formula, space group, system, method, remark, result
SrMgGa₂Si, Imm2, "pair of Si_Sr and Sr_Si antisite defects, charge: 0", ML-r²SCAN, -, formation energy of a pair of neighbouring anti-site defects 3.94 eV
amorphous Si54Al25La16Nb5 oxide, -, -, ML-r2SCAN+rVV10, a learned potential made the glass, energy of formation -3.15 eV per atom
junction between In₀.₅₆₂₅Ga₀.₄₃₇₅As₀.₃₁₂₅P₀.₆₈₇₅ and In₀.₁₂₅Al₀.₆₈₇₅Ga₀.₁₈₇₅As₀.₅₆₂₅Sb₀.₄₃₇₅ (substrate: InP(001)), -, -, ML-HSE06 + SOC, this method failed a lab check, Ec(second layer) - Ec(first layer) 0.69 eV
Na2HgO2, I4/mmm, N on O's site, ML-r2SCAN with HSE06 band edges, further charges may be stable, (0/1+) defect level above the top of the valence band 0.87 eV
C₁₁H₁₄ClNOS, P2₁, -, ML-r2SCAN+rVV10, -, predicted energy gap 3.70 eV
In₄GeSe₄, I4̄, -, ML-HSEsol, -, total (electronic + ionic) dielectric constant 12.1
amorphous Ga7As4Te77Se12, -, -, ML-r2SCAN+D3, a learned potential made the glass, ΔEf 0.02 eV per atom
Ba₂Bi₂O₅(100)/UO₂F₂(0001) heterostructure, -, -, ML-r2SCAN+rVV10 with HSE06 band edges, -, Ev(film) - Ev(substrate) 2.72 eV
glassy (Ga₀.₆₅Al₀.₃₅)₂O₃, -, -, ML-r²SCAN, a learned potential made the glass, predicted electronic gap counting tail states 3.37 eV
Ge₄BrCl₄F₃, Cm, -, ML-r²SCAN, -, hole eff. mass 2.17 m0
Ca₂Lu₂Se₅, P3̄m1, -, ML-r2SCAN and r2SCAN+rVV10, -, clamped-ion dielectric permittivity ε(∞) 5.79
Mg3PdS2(BS3)2, C2/m, -, ML-r²SCAN, -, total (electronic + ionic) dielectric constant 12.5